About these data: all values are estimated by a machine-learned model of the named method and are neither calculated nor measured. Some random noise has been added.

As for Br_O–Nb_i in rutile titania, the association energy for neutral pair from neutral constituents (positive = bound) with ML-estimated HSE comes out at about -0.5 eV.
In the case of the palladium-cadmium pair (Pd_i–Cd_Ge) in zinc blende SiGe (atomically ordered alloy), the binding energy (positive if they attract) (between neutral defects) from ML-estimated HSE is 1.5 eV.
System: a layer of Ir(001) on a substrate of rock salt-type TiN(001) with 7.5 atoms/nm² of manganese sandwiched between them (remark: not checked against measurements); functional: ML-estimated r²SCAN; work of separation: 2.9 J/m2.
We consider the Sb–Mg complex (Sb(S)–Mg(Zn)) in cubic ZnS, for which the ML-estimated HSE binding energy E_b (energy cost of separating the pair) for neutral pair from neutral constituents is 0.0 eV.
Entry for a cobalt–hydrogen defect pair (Co_Ge–H_Ge) in α-germanium: ML-estimated HSE E_b (neutral defects, positive = bound) = about 1.1 eV.
Question: For the W-Si pair (Wᵢ–Si_O) in fluorite CeO₂, what is the complex binding energy (neutral defects, > 0 is attractive) in ML-estimated HSE? Answer: about -0.03 eV.
Property: relaxed work of adhesion; system: the TiAl(101)/rutile-type IrO<sub>2</sub>(100) interface after the addition of an amount of oxygen equivalent to 0.40 ML (remark: this method has passed no lab check, and failed one on pairs that react); ML-estimated r²SCAN+rVV10 value: 4.2 J/m2.
Within the ML-estimated r²SCAN approximation, the minimum segregation energy (interface minus semiconductor interior, at the most favourable site) for an interstitial platinum atom in the interfacial region of Sc<sub>2</sub>Pt (relaxed from COD 2106085)/Si(001) (remark: an idealized interface) takes the value -3.43 eV.
Turning to Ge-site Na paired with a Pd interstitial (Na$_{Ge}$–Pd$_{i}$) in zincblende SiGe (ordered mixed crystal), the ML-estimated HSE binding energy E$_{b}$ (energy cost of separating the pair) for neutral defects amounts to 2.52 eV.
For a system consisting of the complex formed by an interstitial Mn atom and a Si dopant on a N site in GaN, the ML-estimated HSE binding energy (positive if they attract) (between neutral defects) is 4.0 eV.
For an As_O-Ga_N pair in disilicon dinitride oxide (Si2N2O) (Cmc21), the ML-estimated HSE E_bind (neutral pair from neutral constituents, energy cost of separating the pair) is 1.86 eV.
If you need the solute segregation energy (energy with the dopant at its preferred interface site less that with it in the semiconductor) for the a-Ho<sub>0.7</sub>Si<sub>0.3</sub>O<sub>1.41</sub>N<sub>0.16</sub>/Ge(001) interface with substitutional boron on the Ge site (remark: an idealized interface; a learned potential made the glass), ML-estimated r²SCAN gives about -2.2 eV.
Based on ML-estimated HSE, the total vacancy-dopant binding energy for the SGa2V complex in diamond cubic elemental silicon (Fd-3m, #227) (remark: all defects neutral) is estimated at 5.49 eV.
In the case of a nearest-neighbor Cr_i–Bi_Hf pair in o-hafnium oxide (Pca21), the binding energy of the complex (neutral defects, energy released on pairing) from ML-estimated HSE is 1.55 eV.
Checked the ML-estimated r²SCAN interface segregation energy (referenced to the dopant inside the semiconductor, negative if the best interface site attracts it) for an interface between a-Hf<sub>0.5</sub>Zr<sub>0.5</sub>O<sub>1.45</sub>N<sub>0.36</sub> and Si(001) containing interstitial molybdenum (remark: an idealized interface; a learned potential made the glass) and got 0.2 eV.
